Estimates from a network trained on simulations for real and hypothetical materials

Mg_Cu in CuBSe2 (I-42d) was studied in ML-r2SCAN with HSE06 band edges (remark: further charges may be stable), where its transition level above valence band (0/-1) equals 2.15 eV.
C13H10F3P3Te2 (P-1) was studied in ML-r2SCAN+rVV10, where its hole mass equals 3.7 m_e.
Within ML-r2SCAN with hybrid band edges, after melting in r2SCAN, amorphous La0.9Al0.1O1.5 in contact with SiGe (remark: this method failed a lab check) is found to have an electron barrier of 2.31 eV.
Within ML-r2SCAN+U, CaNb4VO12 (P1) is found to have a mean electron effective mass of 2.45 electron masses.